Machine-learning estimates, not calculations

We ran ML-predicted hybrid DFT (HSE06) on a carbon-on-silicon antisite complexed with copper substituting for carbon in 4H-silicon carbide (remark: shallow levels aren't counted) and found that its trap level E_t − E_v (2+/+) is 0.1 eV.
We ran surrogate hybrid DFT (HSE06) on arsenic substituting for oxygen complexed with a silicon-on-hafnium antisite in hafnium silicate [I4₁/amd] (remark: shallow levels aren't counted) and found that its trap level E_t − E_v (-/2-) is 5.79 eV.
When barium substituting for silicon complexed with yttrium substituting for silicon in β-silicon nitride is calculated with ML-predicted hybrid DFT (HSE06) (remark: shallow levels aren't counted), the trap level E_t − E_v (2+/+) is 0.23 eV.
When magnesium substituting for molybdenum complexed with an interstitial beryllium atom in molybdenite (molybdenum disulphide) [P6₃/mmc] is calculated with ML-predicted hybrid DFT (HSE06) (remark: shallow levels aren't counted), the trap level E_t − E_v (0/-) is 0.65 eV.